These calculated values have been blurred a little, so none is exact

- monoclinic ZrO₂, germanium-fluorine pair (Ge_Zr–Fᵢ): approximate HSE06 (remark: Ge_Zr–F_i can rearrange into a lower defect; the host may rearrange around F_i(0); F_i can rearrange into a lower defect) binding energy (positive if they attract) (Ge_Zr(0) + F_i(0) → Ge_Zr–F_i(0)) 0.72 eV
- monoclinic ordered Hf₀.₅Zr₀.₅O₂ (Pc), lanthanum-tantalum pair (La_Zr–Ta_Hf), ordered alloy phase: approximate HSE06 binding energy (positive if they attract) (Fermi level at mid-gap) 0.37 eV
- diamond cubic Si (Fd-3m), Al on Si's site next to Sn on Si's site: approximate HSE06 (remark: Al_Si–Sn_Si(0) may not be converged) binding energy (positive if they attract) (between neutral defects) 0.08 eV
- orthorhombic HfO₂ (Pca2₁), nitrogen-hydrogen pair (N_O–Hᵢ): approximate HSE06 transition level below conduction band (+2/0) 5.02 eV